Properties predicted by machine learning for materials that may not exist.

formula & space group & case & method & remark & result \\
\hline
SnZrO4 & Cmmm & Fe on Sn's site & ML-r2SCAN with HSE06 band edges & further charges may be stable & donor level (+/0) above Ev 1.05 eV \\
Co6SiNi3Ge3IrRu2 & Amm2 & - & ML-DFT-r2SCAN & - & heat of formation -0.13 eV atom⁻¹ \\
NbSnSb & P4/nmm & - & ML-r2SCAN+rVV10 & - & shear modulus G 76 GPa \\
Mn3SrRaSi2Se5S4 & P-1 & missing sulfur atom & ML-DFT-HSE06 & further charges may be stable & acceptor level (0/-) above Ev 2.67 eV \\
ReBiCaO6 & Cm & - & ML-DFT-HSE06 & - & estimated VBM–CBM gap 3.04 eV \\
Zr3TlB4Bi & P3m1 & - & ML-DFT-r2SCAN & - & ωp 4.06 eV \\
CaF2(110) (Fm-3m) on BaTiO3(110) (P4mm) & - & - & ML-r2SCAN+rVV10 with HSE06 band edges & - & valence band lineup (film measured from the substrate) -3.11 eV \\
Cm ScAl3N4(010) [wurtzite (11-20)] on Fm-3m YN(100) & - & - & ML-r2SCAN+rVV10 & this method failed a lab check & work of separation W_sep 1.39 J/m2 \\
Li–As–Se glass (15 at.% Li, 18 at.% As and 67 at.% Se) & - & - & ML-r2SCAN+D3 & a learned potential made the glass & formation energy -0.18 eV atom⁻¹ \\
Rb3La2YTe6 & Pmmn & - & ML-r2SCAN+rVV10 & - & K0 27.7 GPa \\
ZnAl2O4(001) with a Mo(110) overlayer & - & - & ML-r2SCAN+rVV10 with HSE06 band edges & - & barrier height ΦBn 2.20 eV \\
Ca2BaO3 & Immm & - & ML-DFT-HSE06 & - & estimated VBM–CBM gap 4.06 eV \\
InAs1−xPx (x = 0.875)/InAs, coherently strained to (001)-oriented InP & - & - & ML-HSE06 + spin-orbit coupling & this method failed a lab check & conduction band lineup (second layer measured from the first layer) -0.42 eV \\
TiH2(101) (I4/mmm)/ZrO2(001) (P4_2/nmc) & - & - & ML-r2SCAN+rVV10 with HSE06 band edges & this method failed a lab check & barrier height ΦBn 1.03 eV \\
As–Sb–Te glass (45 at.% As, 22 at.% Sb and 33 at.% Te) & - & - & ML-r2SCAN+D3 & a learned potential made the glass & formation energy 0.08 eV atom⁻¹ \\
Si(100) with a HfH2 overlayer, with P segregation & - & - & ML-r2SCAN with HSE06 band edges & this method failed a lab check & barrier height ΦBn 0.20 eV \\
OsTi/Al2O3 interface & - & - & ML-DFT-r2SCAN & a learned potential made the glass & work per unit area to separate the interface without relaxation 3.05 J/m2 \\
In6HfMg5 & Immm & - & ML-DFT-PBEsol & - & bulk resistivity at room temperature 16.2 μΩ cm \\
ordered Cd0.75Zn0.25S & I-42m & palladium substituting for zinc, at the chemical potential limit most favorable to the defect & ML-r2SCAN+rVV10 with HSE06 band edges & further charges may be stable & defect formation enthalpy with the Fermi energy at midgap 1.35 eV \\
BiIn2Ag2 & P4/mbm & - & ML-DFT-r2SCAN & - & estimated VBM–CBM gap 0.00 eV \\
Al2Ga2As2O9 & Pbam & tin substituting for arsenic & ML-r2SCAN with HSE06 band edges & further charges may be stable & acceptor level (0/-) above Ev 2.14 eV \\
Y3Al10GeMo2Pt3 & R3 & - & ML-DFT-r2SCAN & - & heat of formation -0.74 eV atom⁻¹ \\
Rh alloyed with Hf (T = 600 K) & - & - & ML-DFT-r2SCAN & - & GB segregation free energy -0.35 eV \\
OsRe4FeErC4 & P6_3/mmc & - & ML-r2SCAN, quasi-harmonic to first order & - & r2SCAN-calculated average linear thermal expansivity at room temperature 5.0 ppm/K \\